# Approximate values from a learned model for known or invented materials (not calculations)

At the ML-r2SCAN level, Cr4 Fe3 Mn4 Ni1 Pt4 (P3m1) shows a bulk modulus divided by modulus of rigidity of 2.20.
According to ML-r2SCAN, ordered SrSe$_{0.5}$Te$_{0.5}$ (P6$_3$/mmc) has a bulk modulus divided by modulus of rigidity of 1.55.
According to ML-r2SCAN, Nb2 Pd1 Rh1 Y1 (Imma) has a bulk modulus divided by modulus of rigidity of 2.90.
According to ML-r2SCAN, CaLaAl5Ga3Co6 (P-6c2) has a bulk modulus divided by modulus of rigidity of 1.80.
At the ML-r2SCAN level, Ru2 Sc1 Zr1 (P4/mmm) shows a bulk modulus divided by modulus of rigidity of 2.13.
At the ML-r2SCAN+U level, O20 Po1 Sn2 Ti7 (P2/m) shows a bulk modulus divided by modulus of rigidity of 2.03.
At the ML-r2SCAN level, Ir1 P1 Sc6 (P4$_2$mc) shows a bulk modulus divided by modulus of rigidity of 2.20.
According to ML-r2SCAN+U, Ca1 La1 Mn1 O6 Sn1 (P1) has a bulk modulus divided by modulus of rigidity of 2.13.
At the ML-r2SCAN level, Ga1 Pd2 Sm1 (Pnma) shows a bulk modulus divided by modulus of rigidity of 3.31.
According to ML-r2SCAN, Ca3 N6 Si2 Sr2 (C2) has a bulk modulus divided by modulus of rigidity of 2.05.
At the ML-r2SCAN+U level, Ca2 Mn1 Np1 O6 (R-3) shows a bulk modulus divided by modulus of rigidity of 2.34.
At the ML-r2SCAN+rVV10 level, Ge4 Np3 S8 Y9 (Cmmm) shows a bulk modulus divided by modulus of rigidity of 1.55.